Rough figures, taken from calculations and perturbed at random.

If you need the pairing energy for n-type limit, EF = Ec (energy released on pairing) for a complex of a gallium substitutional on silicon and a gallium substitutional on silicon in alpha-quartz silica (No. 154), approximate HSE06 hybrid DFT gives about -0.91 eV.
The approximate HSE06 hybrid DFT value of the migration barrier for 3D percolation for Zn migration by the interstitial mechanism in Y2O3 (Ia-3, bixbyite, charge 0) (remark: In r2SCAN a form with the displaced host atom further from the guest, or the host further rearranged, lies up to 0.4 eV below the lowest compact form) is 0.28 eV.
Checked the approximate HSE06 hybrid DFT (−3/−4) level's depth below the conduction band minimum for a complex of a fluorine substitutional on oxygen and a fluorine substitutional on oxygen in wurtzite beryllium oxide (remark: F_O–F_O(-3) may not be converged; F_O–F_O(-4) may not be converged; the host may rearrange around F_O–F_O(-4)) and got about 0.57 eV.
Applied to carbon diffusing interstitially in hexagonal lanthanum oxide (q = +4) (remark: The lowest form's or the saddle's largest moves, in the smaller cell and then in HSE06, add up to over 0.8 Å, so HSE06's value is less sure), approximate r2SCAN meta-GGA gives the upper-bound migration barrier for 3D percolation as 2.90 eV.
With approximate r2SCAN meta-GGA, the strongest segregation energy for rhodium in gold at 550 K is -0.05 eV.
Note on a complex of an indium substitutional on gallium and the nitrogen self-interstitial in alpha-gallium nitride: pairing energy for neutral defects (energy released on pairing) with approximate HSE06 hybrid DFT is 0.17 eV.
Approximate r2SCAN+rVV10 with HSE06 band edges VBM of BaSe relative to LuNiSb for a cubic BaSe(100)/cubic LuNiSb(110) heterostructure: -2.50 eV.
Within the approximate HSE06+SOC approximation, the CBM of InAs relative to In0.0625Ga0.9375As0.0625Sb0.9375 for the In0.0625Ga0.9375As0.0625Sb0.9375–InAs heterointerface, pseudomorphic on Al0.125Ga0.875Sb(001) takes the value about -0.4 eV.
Estimated (0/−1) level relative to the valence band maximum for a complex of an aluminum vacancy defect and an oxygen vacancy defect in α-alumina (approximate HSE06 hybrid DFT): 1.67 eV.
For vacancy-assisted diffusion of substitutional tungsten on tantalum sites in bcc tantalum, approximate r2SCAN meta-GGA gives the Arrhenius activation energy for diffusion as 5.1 eV.
Based on approximate HSE06 hybrid DFT, the metastable (0/−1) level relative to the valence band maximum for a complex of an aluminum substitutional on hafnium and a gallium substitutional on hafnium in monoclinic HZO (No. 7, atomically ordered alloy) (remark: the host may rearrange around Al_Hf–Ga_Hf(0)) is estimated at 2.16 eV.
Using approximate HSE06+SOC, we find that the segregation energy with respect to a bulk site for the C-doped a-Ti0.33(Si,Ge)0.67/Si0.5Ge0.5 contact (sample 2, dopant on Ge site 3 in plane 1, next to 1 Ti, 2 Ge and 1 Si) is 0.73 eV.
In approximate r2SCAN+rVV10 with HSE06 band edges, the n-SBH associated with Ni(001) on B2O3(01−11) is about 3.06 eV.
The n-SBH that approximate r2SCAN with HSE06 band edges assigns to a TiN/CdSe(000-1) stack (remark: this method failed a lab check: a barrier's change between two contacts on one III–V crystal; this method failed a lab check: a barrier's change between two nitrides or other such compounds on Si or Ge) is about 0.43 eV.
